# Surrogate-model predictions

Task: estimate the ML-r²SCAN result for cubic La$_{2}$Ba$_{7}$P$_{8}$H$_{10}$ in P$\bar{4}$3m.
Answer: electronic permittivity by r2SCAN 6.29

Q: What does ML-r²SCAN with HSE06 band edges give for Li$_\text{H}$ in monoclinic C$_{10}$H$_{20}$O$_{2}$ in P2$_{1}$ (remark: further charges may be stable)?
A: The transition level above valence band (0/-1) is 6.23 eV.

Q: What does ML-r²SCAN+rVV10 give for P6/mmm La10Si8O3(10-10) on P21/c TaON(11-1) (remark: this method failed a lab check)?
A: The work of separation is 1.79 J/m².

Task: estimate the ML-r²SCAN+D3 result for amorphous As14Sb15Se47S24 (remark: a learned potential made the glass).
Answer: formation energy -0.04 eV/atom

Q: What does ML-r²SCAN+rVV10 give for monoclinic Ga$_{2}$Mg$_{4}$GeSb$_{6}$As$_{4}$ in C2/c (temperature: 300 K)?
A: The isotopically pure lattice thermal conductivity is 4.6 W/(m K).

Task: estimate the ML-r²SCAN+rVV10 result for BL AgC$_{2}$N$_{2}$H$_{2}$Se$_{2}$Cl (remark: this method failed a lab check).
Answer: work of separation 0.308 J/m²

Task: estimate the ML-HSE06 result for CaKAlF6 in P312.
Answer: electronic permittivity 1.86

Q: What does ML-r²SCAN give for the (10$\bar{1}$2) surface of trigonal Er$_{2}$O$_{2}$Se in P$\bar{3}$m1 (remark: 4f levels left out)?
A: The ionization energy is 4.87 eV.

Q: What does ML-HSE06 + spin-orbit coupling give for the CdS–GaSb$_{0.75}$As$_{0.25}$ heterointerface on GaP(001) (remark: this method failed a lab check)?
A: The hole barrier from the first layer into the second is -2.20 eV.

Q: What does ML-DD-r²SCANH with spin-orbit coupling give for HfGeO4 in I41/amd?
A: The predicted band gap is 7.47 eV.

Task: estimate the ML-r²SCAN with HSE06's shift result for amorphous (Hf$_{0.96}$Zr$_{0.04}$)O$_{2}$ (remark: a learned potential made the glass; this method failed a lab check).
Answer: predicted Tauc gap 5.42 eV

Q: What does ML-r²SCAN+rVV10 with HSE06 band edges give for monolayer MoTe2 on HfSiS (remark: this method failed a lab check)?
A: The electron barrier is 1.00 eV.

Task: estimate the ML-r²SCAN result for trigonal Nb$_{24}$Mn$_{6}$Ti$_{3}$CaGe$_{2}$ in P$\bar{3}$m1.
Answer: formation energy -0.05 eV per atom

Q: What does ML-r²SCAN+rVV10 give for tetragonal CuAgTl$_{2}$I$_{4}$ in I$\bar{4}$2m (remark: without LO-TO splitting)?
A: The highest zone-center phonon is 144 cm⁻¹.

Q: What does ML-r²SCAN+rVV10 give for rhombohedral Zr$_{6}$NaSiTe$_{14}$O in R3m?
A: The shear modulus is 12.2 GPa.

Q: What does ML-HSE06 on a learned potential's paths give for diffusion of interstitial Zn in orthorhombic Zn$_{7}$HgSe$_{8}$ in Pmma (ion charge: 2, path: the easiest)?
A: The migration barrier is 0.64 eV.

Q: What does ML-r²SCAN with HSE06 band edges give for Ca$_\text{S}$ in cubic ZnMg$_{3}$S$_{4}$ in P$\bar{4}$3m (remark: further charges may be stable)?
A: The transition level above valence band (0/-1) is 3.81 eV.

Task: estimate the ML-HSE06 result for Nd on As's site in SbAsSe4 in P21 (remark: further charges may be stable; 4f levels left out).
Answer: transition level above valence band (+1/0) 0.16 eV

Q: What does ML-r²SCAN+rVV10 give for monoclinic C$_{3}$H$_{5}$I$_{3}$CdN$_{2}$ in C2/c?
A: The hole mass is 2.37 m_e.

Q: What does ML-r²SCAN+rVV10 with HSE06 band edges give for Cu(001) on CaZrO3(001) (orthorhombic perovskite structure)?
A: The electron barrier is 1.81 eV.

Task: estimate the ML-r²SCAN+rVV10 result for hexagonal TaS$_{2}$(0001) grown on tetragonal CuAlTe$_{2}$(110) (remark: this method failed a lab check).
Answer: work of separation 0.35 J/m²

Q: What does ML-HSE06 + spin-orbit coupling give for the Al$_{0.75}$In$_{0.25}$Sb–In$_{0.125}$Al$_{0.875}$As$_{0.125}$Sb$_{0.875}$ heterointerface on InAs(110) (remark: this method failed a lab check)?
A: The hole barrier from the first layer into the second is 0.20 eV.

Task: estimate the ML-r²SCAN result for (Cs,P)O$_{x}$-inserted amorphous SiO$_{2}$/HfO$_{2}$ (inserted cations: 75% Cs, 25% P) (remark: a learned potential made the glass; this method failed a lab check; the HfO2 is largely crystalline).
Answer: threshold shift -1.812 V

Q: What does ML-r²SCAN+rVV10 with HSE06 band edges give for a tetragonal BaO$_{2}$(001)/tetragonal HfSiO$_{4}$(110) junction?
A: The valence offset (film less substrate) is 3.19 eV.

Q: What does ML-r²SCAN give for tetragonal Pt$_{20}$GaIn$_{3}$Zn$_{2}$Mg$_{6}$ in P4/mmm?
A: The plasma frequency is 4.23 eV.

Task: estimate the ML-r²SCAN+rVV10 result for trigonal Sn$_{3}$Zn$_{2}$Sb$_{4}$Se$_{7}$S$_{7}$ in P3m1.
Answer: predicted band gap 0.10 eV

Q: What does ML-r²SCAN+rVV10 give for Er2ZnS4 in P-1 (temperature: 300)?
A: The mean lattice thermal conductivity with one isotope of each element at 300 K by the Boltzmann equation in r2SCAN is 3.5 W/(m K).

Q: What does ML-r²SCAN give for Mn in Pm-3n?
A: The phonon-limited resistivity at 300 K is 93 μΩ cm.

Task: estimate the ML-r²SCAN with HSE06 band edges result for Te$_\text{B}$ in monoclinic NaBTeS in Cc (remark: further charges may be stable).
Answer: transition level above valence band (+1/0) 0.97 eV

Task: estimate the ML-r²SCAN+U result for SrCo3O(PO4)3 in P21/m.
Answer: electron effective mass 12.7 electron masses

Task: estimate the ML-r²SCAN+rVV10 result for rhombohedral YRbSe$_{2}$ in R$\bar{3}$m (remark: without LO-TO splitting).
Answer: highest zone-center phonon 202 cm⁻¹

Task: estimate the ML-r²SCAN+U+rVV10 result for monoclinic Mn$_{2}$NaCsBr$_{6}$ in C2/c.
Answer: electron effective mass 0.66 electron masses